Formula, Symmetry, Functional, Visible light transmittance of a 10 nm film [%]
Ti4ZnAu2S, P-6m2, ML-r²SCAN, 25
Ba4Ca5Ga2N4Y5, P4/mmm, ML-r²SCAN, 45
RuPd5, Immm, ML-r²SCAN, 17
V-Ir compound VIr, Pm-3m, ML-r²SCAN, 11
Mg2HfSr4, Cmmm, ML-r²SCAN, 44
Ag16Ba2Mg7Pt4Sr2, I4/mmm, ML-r²SCAN, 39
ScHfAs, I4/mmm, ML-r²SCAN, 34
SmPdGe (samarium palladium germanide), Pnma, ML-r²SCAN, 35
Ba2Mg15In2, R-3m, ML-r²SCAN, 20
As7Ba2CoCu6Nb, I4/mmm, ML-r²SCAN, 37
La4Cr5Pd15Se8, P63/m, ML-r²SCAN, 30
Sc-Pd-In compound ScPd5In4, P4/mmm, ML-r²SCAN, 42
Y2NiPdC (yttrium nickel palladium carbide), P4/mmm, ML-r²SCAN, 30
Au8Ga3Ge3Si2Sr4, P-4m2, ML-r²SCAN, 33
Ca-Al compound Ca28Al11, Imm2, ML-r²SCAN, 33
AcZnGa3, I4mm, ML-r²SCAN, 16
La-Zr-Zn compound La4Zr2Zn5, P2/m, ML-r²SCAN, 22
Y-Sr-Al compound YSr2Al3, P6/mmm, ML-r²SCAN, 31
Zr-Ru-Ga-Be compound Zr2Ru5GaBe2, P63/m, ML-r²SCAN, 27
Be4Zn4Cr3Pt18, I-42m, ML-r²SCAN, 18
Ta3Al5, Cmcm, ML-r²SCAN, 23
Sc-Ru-In compound Sc3RuIn, Fmmm, ML-r²SCAN, 26
RhScTeZn, F-43m, ML-r²SCAN, 30
LaCo2Ga2B, P4/mmm, ML-r²SCAN, 29